Estimates, from a fitted model

# ML-estimated band gap [eV]; ML-estimated melting point [K]; ML-estimated bulk modulus [GPa]
Rb0.2SiTe4Cu1.8Cd (I-42m, #121) 1.32 1016 48.4
As1.97P0.03S3 2.54 596 14.1
Zn2SiSe4 2.96 1315 48.6
Nb2SnTe4 0.17 1403 56
Ge0.72Sn0.28Se 1.00 811 35.1
GaBiTe0.5S0.5O6 3.57 1215 93
HfTl2Pb0.92Sn0.08Se4 (C2/c) 0.99 1174 36.7
Zn3Br4O 4.50 774 23.0
Ag2As2La2O9 3.45 1442 101
InSb0.88As0.12 0.14 828 48.9
V2SiS4 1.07 1658 89
Bi0.75In1.25Te1.25Se1.75 (R-3m, #166) 0.63 945 35.1
LaSeAlO2 3.24 1903 111
Sr3SiBi2O8 3.43 1493 69
Bi1.5Sc0.5Se3 0.48 1177 45.4
BiLi2I5 1.72 744 14.7